Approximate values from a learned model for materials that may not exist (not calculations)

According to an ML model of a dielectric-dependent hybrid with spin–orbit coupling, Sr0.5Pb0.5Hf0.75Sn0.25O3/SrSnO3, strained to LaScO3 (001) (remark: this method failed a lab check) has a VBM of Sr0.5Pb0.5Hf0.75Sn0.25O3 relative to SrSnO3 of 1.30 eV.
According to an ML model of a dielectric-dependent hybrid with spin–orbit coupling, β-(AlxGa1−x)2O3 (x = 0.375)/β-Al0.75In0.5Ga0.75O3, strained to β-Al0.5In0.25Ga1.25O3 (010) (remark: this method failed a lab check) has a VBM of β-Al0.75Ga1.25O3 relative to β-Al0.75In0.5Ga0.75O3 of -0.01 eV.
At the ML model of a dielectric-dependent hybrid with spin–orbit coupling level, β-Al0.75In0.5Ga0.75O3/β-Al1.5Ga0.5O3 on β-Al0.75Ga1.25O3(001) (remark: this method failed a lab check) shows a VBM of β-Al0.75In0.5Ga0.75O3 relative to β-Al1.5Ga0.5O3 of 0.53 eV.
According to an ML model of a dielectric-dependent hybrid with spin–orbit coupling, β-AlInxGa1−xO3 (x = 0.25)/β-(AlxGa1−x)2O3 (x = 0.75), strained to β-Al0.5Ga1.5O3 (001) (remark: this method failed a lab check) has a VBM of β-AlIn0.25Ga0.75O3 relative to β-Al1.5Ga0.5O3 of 0.19 eV.
At the ML model of a dielectric-dependent hybrid with spin–orbit coupling level, CaHfO3/AgTaO3, strained to La0.5Bi0.5Al0.25Sc0.75O3 (001) (remark: this method failed a lab check) shows a VBM of CaHfO3 relative to AgTaO3 of -1.01 eV.
According to an ML model of a dielectric-dependent hybrid with spin–orbit coupling, LaGaxY1−xO3 (x = 0.5)/YGaO3, strained to SrHf0.25Ti0.75O3 (001) (remark: this method failed a lab check) has a VBM of LaGa0.5Y0.5O3 relative to YGaO3 of 0.01 eV.
At the ML model of a dielectric-dependent hybrid with spin–orbit coupling level, BaHfxGe1−xO3 (x = 0.75)/PbHfO3, strained to Ca0.5Pb0.5HfO3 (001) (remark: this method failed a lab check) shows a VBM of BaHf0.75Ge0.25O3 relative to PbHfO3 of -1.15 eV.
According to an ML model of a dielectric-dependent hybrid with spin–orbit coupling, PbTiO3/SrxPb1−xSnO3 (x = 0.5), strained to LaInO3 (001) (remark: this method failed a lab check) has a VBM of PbTiO3 relative to Sr0.5Pb0.5SnO3 of 0.64 eV.
At the ML model of a dielectric-dependent hybrid with spin–orbit coupling level, PbSnO3/PbZr0.75Hf0.25O3 on SrTiO3(001) (remark: this method failed a lab check) shows a VBM of PbSnO3 relative to PbZr0.75Hf0.25O3 of -0.28 eV.
According to an ML model of a dielectric-dependent hybrid with spin–orbit coupling, NaNbO3/NaTaxSb1−xO3 (x = 0.25), strained to PbTiO3 (001) (remark: this method failed a lab check) has a VBM of NaNbO3 relative to NaTa0.25Sb0.75O3 of 0.52 eV.
According to an ML model of a dielectric-dependent hybrid with spin–orbit coupling, β-Al0.75In0.5Ga0.75O3/β-AlInxGa1−xO3 (x = 0.25), strained to β-Al0.25Ga1.75O3 (−201) (remark: this method failed a lab check) has a VBM of β-Al0.75In0.5Ga0.75O3 relative to β-AlIn0.25Ga0.75O3 of 0.37 eV.
At the ML model of a dielectric-dependent hybrid with spin–orbit coupling level, Sr0.5Pb0.5HfO3/NaTa0.5Sb0.5O3 on Ba0.5Ca0.5Hf0.25Sn0.75O3(001) (remark: this method failed a lab check) shows a VBM of Sr0.5Pb0.5HfO3 relative to NaTa0.5Sb0.5O3 of 1.19 eV.
According to an ML model of a dielectric-dependent hybrid with spin–orbit coupling, β-AlGaO3/β-Al1.5Ga0.5O3 on β-Al0.75In0.25GaO3(010) (remark: this method failed a lab check) has a VBM of β-AlGaO3 relative to β-Al1.5Ga0.5O3 of 0.14 eV.
At the ML model of a dielectric-dependent hybrid with spin–orbit coupling level, BaTiO3/AgSbO3, strained to KTaO3 (001) (remark: this method failed a lab check) shows a VBM of BaTiO3 relative to AgSbO3 of -0.38 eV.
According to an ML model of a dielectric-dependent hybrid with spin–orbit coupling, LaxBi1−xAlO3 (x = 0.5)/LaLuO3, strained to LaAl0.75Lu0.25O3 (001) (remark: this method failed a lab check) has a VBM of La0.5Bi0.5AlO3 relative to LaLuO3 of -0.39 eV.
At the ML model of a dielectric-dependent hybrid with spin–orbit coupling level, NaSbO3/LaGaO3, strained to LaAlO3 (001) (remark: this method failed a lab check) shows a VBM of NaSbO3 relative to LaGaO3 of -0.95 eV.